Rough figures, taken from calculations and perturbed at random.

For the E_bind (positive if bound) for Fermi level in the middle of the gap of a pair made of a B dopant on a Si site and a Mg dopant on a Si site in alpha-quartz SiO₂, approximate HSE06 yields about -0.43 eV.
At the approximate HSE06 level, the E_bind (positive if bound) for (Zn(Cu)-V(O))⁺¹ formed from Zn(Cu)⁺¹ + V(O)⁰ for a pair made of a Zn dopant on a Cu site and an O vacancy in cuprite (Cu₂O) is 0.27 eV.
According to approximate HSE06, the E_bind (positive if bound) for Fermi level at the conduction band minimum for Al on Si's site next to P on Si's site in Si2N2O (Cmc21) (remark: some electrons of P_Si(-3) may be the host's own) equals -1.75 eV.
In the approximate r2SCAN description of a pair made of a Ca dopant on a Ga site and an In dopant on a Ga site in GaN, the E_bind (positive if bound) for (Ca(Ga)-In(Ga))⁰ formed from Ca(Ga)⁰ + In(Ga)⁰ is -0.1 eV.
For a pair made of a F dopant on an O site and a N vacancy in sinoite (Si₂N₂O) (remark: F_O–v_N can rearrange into a lower defect; v_N(0) can rearrange into a lower defect; v_N can rearrange into a lower defect), the E_bind (positive if bound) for (F(O)-V(N))⁻¹ formed from F(O)⁻¹ + V(N)⁰ expected from approximate PBE0 is about 1.5 eV.
The table lists the approximate PBE0 E_bind (positive if bound) for (N(O)-V(Sc))⁰ formed from N(O)⁰ + V(Sc)⁰ for a pair made of a N dopant on an O site and a Sc vacancy in cubic Sc₂O₃ (Ia3̄) as 3.8 eV.
For C on Si's site next to C on Si's site in diamond cubic Si (Fd-3m), we find the approximate HSE06 E_bind (positive if bound) for Fermi level in the middle of the gap to be -1.59 eV.
Modelling a pair made of a substitutional Be dopant and a vacancy in cubic diamond (C) with approximate r2SCAN, one finds that the E_bind (positive if bound) for (Be(C)-V(C))⁰ formed from Be(C)⁰ + V(C)⁰ is 5.19 eV.
Approximate r2SCAN E_bind (positive if bound) for (Zr(Si)-V(Si))⁻² formed from Zr(Si)⁰ + V(Si)⁻² for a pair made of a Zr dopant on a Si site and a Si vacancy in α-quartz SiO₂ (P3₂21) (remark: Zr_Si–v_Si(-2) can rearrange into a lower defect; Zr_Si–v_Si(-2) may not be converged; Zr_Si–v_Si can rearrange into a lower defect; the host may rearrange around v_Si(-2)): about 2.63 eV.
